Machine-learning estimates, not calculations

Q: What does surrogate r²SCAN+rVV10 give for the TiGe2(010) [Fddd]/VTc(111) [Pm-3m] interface?
A: The work of separation (WoS) is 4.3 J m-2.

Task: estimate the surrogate r²SCAN+rVV10 result for the PtTe(0001) [R-3m]/HfH2(112) [I4/mmm] interface.
Answer: work of separation (WoS) 1.5 J m-2

Q: What does surrogate r²SCAN+rVV10 give for the HfIr3(100) [Pm-3m]/GaSb(100) [F-43m] interface (remark: this method failed a lab check: work of separation)?
A: The work of separation (WoS) is 3.8 J m-2.

Q: What does surrogate r²SCAN+rVV10 give for Pnnm InS(100) on R-3m Ba3Nb2O8(01-12)?
A: The work of separation (WoS) is 0.5 J m-2.

Task: estimate the surrogate r²SCAN+rVV10 result for the SrSn2As2(0001) [R-3m]/SrTl(111) [Pm-3m] interface.
Answer: work of separation (WoS) 1 J m-2

Q: What does surrogate r²SCAN+rVV10 give for the BaMoO3(110) [Pm-3m]/InTe(100) [Fm-3m] interface?
A: The work of separation (WoS) is 0.8 J m-2.

Q: What does surrogate r²SCAN+rVV10 give for the Nd2O2Se(01-11) [P-3m1]/AlN(10-10) [P6_3mc] interface?
A: The work of separation (WoS) is 1.4 J m-2.

Q: What does surrogate r²SCAN+rVV10 give for CuZn(110) on PdCoO2(01−12) (remark: this method has passed no lab check, and failed one on pairs that react)?
A: The interfacial cleavage energy is 2.2 J m-2.